AgCu3Pd12(212) surface (space group P4/mmm) by ML-RPBE → adsorption energy of OH by RPBE 0.65 eV
Y8P2O8S (space group C2/m) by ML-r2SCAN+rVV10 → bulk modulus 111 GPa
AsCo2Sn(010) surface (space group Pmn2_1) by ML-RPBE → adsorption energy of H by RPBE -0.36 eV
ClKSe4 (space group P4/nbm) by ML-r2SCAN+rVV10 (remark: without LO-TO splitting) → top optical phonon 292 cm-1